crystal, space group, case, method, remark, acceptor ionization energy (−/0) [eV]
Na2SiSe3, P21/c, Na vacancy, ML-DFT-HSE06, further charges may be stable, 0.5
MgSn(BO3)2, R-3, Li on Mg's site, ML-DFT-HSE06, further charges may be stable, 0.8
Ba2SiTe2S2, No. 2, silicon vacancy (V_Si), ML-r2SCAN+rVV10 with HSE06 band edges, further charges may be stable, 1.3
ZrNBr, R-3m, Se on Br's site, ML-r2SCAN+rVV10 with HSE06 band edges, further charges may be stable, 0.6
BaLa2NiO5, P4/mbm, Ni on La's site, ML-DFT-HSE06, further charges may be stable, 0.7
Ba3HfF10, No. 63, hafnium-site zirconium (Zr_Hf), ML-DD-RSH-CAM, further charges may be stable, 9.3
CaInF5, C2/c, Li on Ca's site, ML-DFT-HSE06, further charges may be stable, 1.6
BaSbO2Cl, No. 63, oxygen-site nitrogen (N_O), ML-DFT-HSE06, further charges may be stable, 1.4